Learned estimates of DFT results (not calculations):

When a neutral Zn vacancy in ZnSeO3 [Pbca] (Zn-rich) is calculated with ML-DFT (r2SCAN), the ΔEf is 6.19 eV.

When a neutral Pt vacancy in BaPtGa3 [I4mm] (Pt-rich) is calculated with ML-DFT (r2SCAN), the ΔEf is 2.46 eV.

When a neutral vacant silver site (Va_Ag) in silver indium selenide AgIn3Se5 [Cm] (Ag-rich limit) is calculated with ML-r²SCAN+rVV10, the ΔEf is 0.46 eV.

We ran ML-DFT (r2SCAN) on a neutral vacant zirconium site (Va_Zr) in LaZr6In2Te2N4 [P4/mmm] (Zr-rich limit) and found that its ΔEf is 2.26 eV.

We ran ML-DFT (r2SCAN) on a neutral vacant oxygen site (Va_O) in sodium bismuth oxide Na3BiO3 [I-43m] (O-rich limit) and found that its ΔEf is 3.70 eV.

We ran ML-DFT (r2SCAN) on a neutral vacant palladium site (Va_Pd) in ScNiPdSn intermetallic [F-43m] (Pd-rich limit) and found that its ΔEf is 0.88 eV.

When a neutral vacant tellurium site (Va_Te) in samarium silver telluride SmAgTe2 [P21/c] (Te-rich limit) is calculated with ML-r²SCAN+rVV10, the ΔEf is 2.38 eV.

We ran ML-DFT (r2SCAN) on a neutral vacant iron site (Va_Fe) in cadmium iron tin antimonide Cd2Fe3Sn7Sb18 [Cmm2] (Fe-rich limit) and found that its ΔEf is 0.63 eV.

When a neutral Y vacancy in La3YRu8 [R3m] (Y-rich) is calculated with ML-DFT (r2SCAN), the ΔEf is 3.23 eV.

When a neutral vacant antimony site (Va_Sb) in Sc3PaAgSb3Se12 [C2/m] (Sb-rich limit) is calculated with ML-r²SCAN+rVV10, the ΔEf is 1.67 eV.

When a neutral vacant nitrogen site (Va_N) in strontium indium nitride Sr3InN3 [Pnma] (N-rich limit) is calculated with ML-DFT (r2SCAN), the ΔEf is 0.94 eV.

We ran ML-DFT (r2SCAN) on a neutral vacant oxygen site (Va_O) in strontium aluminum thorium oxide SrAl2ThO6 [R32] (O-rich limit) and found that its ΔEf is 7.00 eV.

We ran ML-r²SCAN+rVV10 on a neutral vacant selenium site (Va_Se) in ruthenium tantalum selenide RuTa3Se8 [Imm2] (Se-rich limit) and found that its ΔEf is 2.25 eV.

We ran ML-HSE06+D3 on a neutral vacant selenium site (Va_Se) in lithium thorium selenide Li8ThSe6 [R-3] (Se-rich limit) and found that its ΔEf is 4.95 eV.

When a neutral vacant vanadium site (Va_V) in VLi3 intermetallic [I4/mmm] (V-rich limit) is calculated with ML-DFT (r2SCAN), the ΔEf is 0.99 eV.

When a neutral vacant nitrogen site (Va_N) in manganese nickel zinc nitride MnNi8Zn3N3 [Pmma] (N-rich limit) is calculated with ML-DFT (r2SCAN), the ΔEf is 0.44 eV.

We ran ML-DFT (r2SCAN) on a neutral vacant aluminum site (Va_Al) in TiZnAl6 intermetallic [P4/mmm] (Al-rich limit) and found that its ΔEf is 0.87 eV.

We ran ML-DFT (r2SCAN) on a neutral Fe vacancy in Fe2TiIn [R-3m] (Fe-rich) and found that its ΔEf is 0.50 eV.

When a neutral vacant yttrium site (Va_Y) in LaY2Al intermetallic [Immm] (Y-rich limit) is calculated with ML-DFT (r2SCAN), the ΔEf is 1.50 eV.

We ran ML-DFT (r2SCAN) on a neutral vacant oxygen site (Va_O) in cesium copper oxide CsCuO [I4/mmm] (O-rich limit) and found that its ΔEf is 4.23 eV.

We ran ML-DFT (r2SCAN) on a neutral vacant osmium site (Va_Os) in chromium osmium oxide CrOsO4 [Pnc2] (Os-rich limit) and found that its ΔEf is 4.16 eV.

We ran ML-DFT (r2SCAN) on a neutral vacant oxygen site (Va_O) in YGeNbO6 [P21/c] (O-rich limit) and found that its ΔEf is 4.06 eV.

When a neutral vacant tellurium site (Va_Te) in mercury aluminum telluride HgAl2Te4 [Fd-3m] (Te-rich limit) is calculated with ML-r²SCAN+rVV10, the ΔEf is 1.51 eV.

When a neutral vacant iridium site (Va_Ir) in IrSiS [P21/c] (Ir-rich limit) is calculated with ML-DFT (r2SCAN), the ΔEf is 4.61 eV.